Properties predicted by machine learning for materials that may not exist (not first-principles results):

Calculations on a film of crystalline Ta₃Ni on a-ZrO₂, with 7 O/nm² at the interface with ML-r2SCAN meta-GGA (remark: a learned potential made the glass) yield an ideal work of separation with unrelaxed surfaces of 3.13 J m-2. With ML-r2SCAN meta-GGA, we obtain for V₂Ru₂Ga [Cmcm] an enthalpy of formation of -0.39 eV/atom. Calculations on Cs₂CrIF₆ [I4/mmm] with ML-r2SCAN+U yield an effective mass of electrons of 6.2 m₀. With ML-r2SCAN+rVV10 with HSE06 band edges, we obtain for a PbSe(100) [Fm-3m]/AlAs(110) [F-43m] stack a valence band step from the substrate to the film of 0.31 eV. With ML-r2SCAN meta-GGA, we obtain for Sr3RhVO7 [I4mm] an estimated band gap of 0.00 eV. Calculations on La6CoRh2Pt [R3] with ML-r2SCANh yield an estimated band gap of 0.00 eV. With ML-r2SCAN meta-GGA, we obtain for Tl₂Rh₂O₇ [Fd-3m] an estimated band gap of 0.00 eV. With ML-HSE06 hybrid DFT, we obtain for the (211) La₂NbO₅ surface [I4/m] (from the bulk band edges) an ionization energy of 5.74 eV. Calculations on In7AlSb8 [I4/m] (at 300 K) with ML-r2SCAN+rVV10 yield an isotopically pure lattice thermal conductivity of 6.4 W/m-K. Calculations on the (11-20) Zn₈I₂O₁₅ surface [P-31m] with ML-r2SCAN+U yield an ionization energy of 6.68 eV. With ML-r2SCAN+rVV10, we obtain for a film of RuB₂(001) [Pmmn] on Sr₃BiN(110) [Pm-3m] (remark: this method failed a lab check) a work of separation W_sep of 1.57 J m-2. With ML-r2SCAN with HSE06's shift, we obtain for amorphous Al37Zr35La28 oxynitride with 46% N (remark: a learned potential made the glass; this method failed a lab check) an estimated band gap energy by the Tauc method of 3.41 eV. With ML-r2SCAN meta-GGA, we obtain for Be5S3Se2 [I-4m2] an ion-clamped dielectric constant of 5.24. With ML-r2SCAN meta-GGA, we obtain for SrYCu₂GeO₅ [Cmcm] an estimated band gap of 0.00 eV. Calculations on amorphous Si₂₄.₁Ta₇.₂Sr₆.₄O₄₁.₇N₂₀.₆ with ML-HSE06 hybrid DFT (remark: a learned potential made the glass) yield an estimated bandgap with tail states of 3.64 eV. Calculations on KLaRh₂O₆ [Pmn2₁] with ML-r2SCAN+U yield an enthalpy of formation of -1.79 eV/atom. Calculations on BaP2O6 [P-31m] with ML-r2SCAN meta-GGA yield an effective mass of electrons of 0.56 m₀. Calculations on Cs₃SCl [Pnma] with ML-r2SCAN+rVV10, without spin-orbit coupling, over all directions yield an effective mass of electrons of 0.40 m₀. With ML-r2SCAN+rVV10, we obtain for R-3m BaTiF6(11-20) on Fm-3m PbS(100) (remark: this method failed a lab check) a work of separation W_sep of 0.23 J m-2. With ML-r2SCAN+rVV10, we obtain for CsAlTe₃Se [P2₁2₁2₁] a rigidity modulus of 8.1 GPa. Calculations on a-Ta₀.₆Ti₀.₄O₂.₃/InGaAs₂ with ML-r2SCAN with hybrid band edges (remark: a learned potential made the glass; this method failed a lab check) yield a conduction band step from the semiconductor to the insulator of 1.77 eV. Calculations on amorphous gallium-indium-tellurium-selenium (14 at.% Ga, 8 at.% In, 16 at.% Te and 62 at.% Se) with ML-r2SCAN+rVV10 (remark: a learned potential made the glass) yield an E of 22.3 GPa. Calculations on ZnInLuTe₂Se₂ [C2] with ML-HSE06 hybrid DFT yield an estimated band gap of 1.81 eV. Calculations on BaNdCuTe₃ [Cmcm] with ML-r2SCAN+rVV10 yield a rigidity modulus of 18.3 GPa.